Surrogate-model predictions

We ran ML-r²SCAN+rVV10 on P63/mmc WB2(0001) on Fm-3m Au(111) and found that its ideal work of separation is 4.23 J/m2.

When the Nd2O2S(0001)/Ca2SnO4(010) interface is calculated with ML-r²SCAN+rVV10, the ideal work of separation is 1.38 J/m2.

We ran ML-r²SCAN+rVV10 on a Mo(110) coating on CeO2(111) (remark: this method failed a lab check: a work of adhesion's change between two substrates) and found that its ideal work of separation is 2.63 J/m2.

We ran ML-r²SCAN+rVV10 on the LuPd(110)/AlSb(110) interface (remark: this method failed a lab check: work of separation) and found that its ideal work of separation is 1.85 J/m2.

We ran ML-r²SCAN+rVV10 on the Ir(100)/Zr5Si3(0001) interface and found that its ideal work of separation is 5.31 J/m2.

When the cubic CdSe(110)/PtGeSe(100) interface is calculated with ML-r²SCAN+rVV10, the ideal work of separation is 0.83 J/m2.

We ran ML-r²SCAN+rVV10 on Pm-3m ZrIr3(110) on I4/mcm AgAuF4(110) (remark: this method failed a lab check: work of separation) and found that its ideal work of separation is 3.84 J/m2.

When the TiN(100)/Bi2Se3(0001) interface is calculated with ML-r²SCAN+rVV10 (remark: this method failed a lab check: work of separation), the ideal work of separation is 0.65 J/m2.